Approximate values: calculated results with some random noise added.

System: a Be–Cu defect pair ($\mathrm{Be_{Ga}}$–$\mathrm{Cu_{Ga}}$) in cubic GaAs; functional: approximate r2SCAN; binding energy (positive if they attract) (Be_Ga(-1) + Cu_Ga(-1) → Be_Ga–Cu_Ga(-2)): about -0.5 eV.
Question: For a Ca–N defect pair ($\mathrm{Ca_{Hf}}$–$\mathrm{N_{O}}$) in monoclinic HfO$_2$ (remark: the host may rearrange around N_O(+3)), what is the binding energy (positive if they attract) (Ca_Hf(-2) + N_O(+3) → Ca_Hf–N_O(+1)) in approximate PBE0? Answer: about 2.4 eV.
Result for a F–N defect pair ($\mathrm{F_{O}}$–$\mathrm{N_{O}}$) in monoclinic Ga$_2$O$_3$, approximate PBE0 level, binding energy (positive if they attract) (F_O(+1) + N_O(-1) → F_O–N_O(0)): about 0.70 eV.
Q: What is the approximate r2SCAN binding energy (positive if they attract) (O_i(-2) + O_i(0) → O_i–O_i(-2)) for an O–O defect pair ($\mathrm{O_{i}}$–$\mathrm{O_{i}}$) in C-type Y$_2$O$_3$? A: about 0.2 eV.
Within approximate r2SCAN, the binding energy (positive if they attract) (Sc_Si(-1) + Sc_Si(-1) → Sc_Si–Sc_Si(-2)) for a Sc–Sc defect pair ($\mathrm{Sc_{Si}}$–$\mathrm{Sc_{Si}}$) in 4H-SiC comes to -0.49 eV.
In approximate r2SCAN, the binding energy (positive if they attract) (N_O(-1) + P_Si(-3) → N_O–P_Si(-4)) associated with a N–P defect pair ($\mathrm{N_{O}}$–$\mathrm{P_{Si}}$) in zircon-type HfSiO$_4$ (remark: N_O–P_Si(-4) has rearranged away from the named sites; some electrons of N_O–P_Si(-4) may be the host's own; some electrons of P_Si(-3) may be the host's own) is about -0.26 eV.
The approximate HSE06 functional places the binding energy (positive if they attract) (Te_Si(+2) + Zn_Si(-2) → Te_Si–Zn_Si(0)) for a Te–Zn defect pair ($\mathrm{Te_{Si}}$–$\mathrm{Zn_{Si}}$) in c-Si at 2.60 eV.
System: a C–F defect pair ($\mathrm{C_{S}}$–$\mathrm{F_{S}}$) in 2H-MoS$_2$; functional: approximate HSE06; binding energy (positive if they attract) (C_S(-1) + F_S(-1) → C_S–F_S(-2)): about 0.82 eV.
Next is a Nb–H defect pair ($\mathrm{Nb_{W}}$–$\mathrm{H_{i}}$) in tungstenite (WS$_2$) (P6$_3$/mmc), where approximate HSE06 puts the binding energy (positive if they attract) (Fermi level at the valence band's top) at about 0.55 eV.
